Machine-learning estimates, not calculations

trigonal Ni2In3 (01-11) on a monoclinic Ag2SiS3 (001) substrate | ML-r²SCAN+rVV10 (remark: this method failed a lab check: work of separation) | work of separation per unit area 0.98 J/m2
Zr (0001) deposited on Ti-terminated orthorhombic perovskite-type CaTiO3 (010) | ML-r²SCAN+rVV10 (remark: this method failed a lab check: a work of adhesion's change between two substrates) | interface separation energy 2.85 J/m2
cubic BAs (110) on a trigonal CaCd2As2 (0001) substrate | ML-r²SCAN+rVV10 | work of separation per unit area 0.46 J/m2
cubic CoSi2 (111) on a cubic Rb2PbCl6 (111) substrate | ML-r²SCAN+rVV10 (remark: this method failed a lab check: work of separation) | work of separation per unit area 1.27 J/m2